Estimates for ideal, clean interfaces

ML-r2SCAN+rVV10 gives a ZrMo2(110)/Si2N2O(110) stack (remark: this method failed a lab check: work of separation) a work of separation of 2.76 J/m².

ML-r2SCAN+rVV10 gives P6422 TaSi2(10-10) on Fd-3m C(110) (remark: this method failed a lab check: work of separation) a work of separation of 4.37 J/m².

ML-r2SCAN+rVV10 predicts that a CaSb2O6(10-12)/MgS(100) stack has a work of separation of 0.95 J/m².

ML-r2SCAN+rVV10 predicts that P6422 TaSi2(10-10) on P4/mbm Nb3B2(100) has a work of separation of 4.9 J/m².